Formula	Space group	Theory	Electron effective mass m* [m_0]
BaInBO3F2	P6_3/m, hexagonal	ML-r²SCAN	0.5
NaCsN2H4S2O6	P-1, triclinic	ML-r²SCAN	0.5
Li3B9H4O17	P-3m1, trigonal	ML-r²SCAN	0.7
CaBa2H6	P-3m1, trigonal	ML-r²SCAN	0.5
SnKPS4	Pna2_1, orthorhombic	ML-r2SCAN+rVV10	1.0
Li2SeO3	P21/c	ML-r²SCAN	1.6
Co3Fe2Ta10F60	P-1, triclinic	ML-r2SCAN+U	24
RaNiO2	Cmcm	ML-r²SCAN	1.7
VCuRb2O4	C2/m, monoclinic	ML-r2SCAN, without spin-orbit coupling, over all directions	5
CoIn3AlSe7	P2_1, monoclinic	ML-r²SCAN	3
Pa2MgO6	Pnnm, orthorhombic	ML-r²SCAN	22
Nb3O5	Cc, monoclinic	ML-r²SCAN	2.3
Ta7IrLaK7O24	R3m, rhombohedral	ML-r²SCAN	0.7
AuAgCdZnBa2O6	P-1, triclinic	ML-r²SCAN	1.4
OsP4	P2_1/c, monoclinic	ML-r²SCAN	0.6
Sr5Ba5As4S4	R-3c, rhombohedral	ML-r²SCAN	0.6
ZrTeSe2	Pmn21	ML-r2SCAN+rVV10	0.5
Ag7Sc4Lu4LiO16	I4/mmm, tetragonal	ML-r²SCAN	0.7
NpTlCaO5	C2/c, monoclinic	ML-r2SCAN+U	7
LiZnTiVN4	I-4	ML-r²SCAN	0.8
C2H7O4SI	R3, rhombohedral	ML-r2SCAN+rVV10	3
RuCoLaO6	R3m, rhombohedral	ML-r2SCAN+U	5
Ge2SiS6	I4_1/amd, tetragonal	ML-r2SCAN, without spin-orbit coupling, over all directions	0.9
Sn2Mn2O5	Cmcm, orthorhombic	ML-r2SCAN+U	0.6